According to ML-DFT (r2SCAN), the Zr3In/Ga2AsP(001) interface has an interfacial energy of -0.6 J m-2.

According to ML-DFT (r2SCAN), Be4B on GaAs(001) has an interfacial energy of 1.4 J m-2.

At the ML-DFT (r2SCAN) level, YSi on AlAs(110) shows an interfacial energy of -0.2 J m-2.

According to ML-DFT (r2SCAN), the dimolybdenum nitride/aluminum phosphide (001) interface has an interfacial energy of 1.2 J m-2.

At the ML-DFT (r2SCAN) level, Er5Ga3 on CdS(0001) shows an interfacial energy of -2.7 J m-2.

According to ML-DFT (r2SCAN), the dizirconium silicide/H-terminated diamond(100) interface has an interfacial energy of 2.2 J m-2.

At the ML-DFT (r2SCAN) level, the TaMoN/silicon(111) interface shows an interfacial energy of 0.4 J m-2.

According to ML-DFT (r2SCAN), the ScPt3/gallium phosphide (100) interface has an interfacial energy of 0.5 J m-2.

At the ML-DFT (r2SCAN) level, the Ti2In5/zinc sulfide (001) interface shows an interfacial energy of 0.5 J m-2.

According to ML-DFT (r2SCAN), Hf5Si3 on InGaP2(001) has an interfacial energy of 0.0 J m-2.

At the ML-DFT (r2SCAN) level, the iridium monosilicide/gallium nitride (10-10) interface shows an interfacial energy of 1.6 J m-2.

According to ML-DFT (r2SCAN), the iron monoaluminide/silicon(111) interface has an interfacial energy of 0.5 J m-2.

According to ML-DFT (r2SCAN), HfMo2 on Ga2AsSb(110) has an interfacial energy of 0.5 J m-2.

At the ML-DFT (r2SCAN) level, the Y5Ge3/Ga2AsP(001) interface shows an interfacial energy of -0.9 J m-2.

At the ML-DFT (r2SCAN) level, Lu5Si3 on Si(111), with segregated Ti shows an interfacial energy of 0.5 J m-2.

According to ML-DFT (r2SCAN), the TaNi2/silicon(111) interface, with Be segregated at the interface has an interfacial energy of 0.1 J m-2.

At the ML-DFT (r2SCAN) level, YAg on In2AsP(001) shows an interfacial energy of -1.6 J m-2.

At the ML-DFT (r2SCAN) level, the WIr3/germanium(110) interface shows an interfacial energy of 1.1 J m-2.

At the ML-DFT (r2SCAN) level, the dinickel silicide/cadmium sulfide (0001) interface shows an interfacial energy of 1.4 J m-2.

According to ML-DFT (r2SCAN), the nickel monoaluminide/germanium(110) interface has an interfacial energy of 1.2 J m-2.

According to ML-DFT (r2SCAN), PdTe2 on Ge(110) has an interfacial energy of 0.6 J m-2.

At the ML-DFT (r2SCAN) level, the gadolinium monosilicide/CdZnTe2(001) interface shows an interfacial energy of -0.2 J m-2.

At the ML-DFT (r2SCAN) level, the platinum monobismuthide/zinc sulfide (110) interface shows an interfacial energy of 0.8 J m-2.

At the ML-DFT (r2SCAN) level, the platinum monogermanide/gallium nitride (0001) interface shows an interfacial energy of 1.3 J m-2.